Rough figures, taken from calculations and perturbed at random

Q: What does approximate HSE06 hybrid DFT give for a boron–vacancy defect pair (BSi–VSi) in 4H-SiC (P6_3mc, No. 186) (remark: B_Si–v_Si(-4) may not be converged; B_Si–v_Si can rearrange into a lower defect; v_Si can rearrange into a lower defect)?
A: The pairing energy ((B_Si-v_Si)⁴⁻ formed from B_Si⁻ + v_Si³⁻, positive means attraction) is -0.75 eV.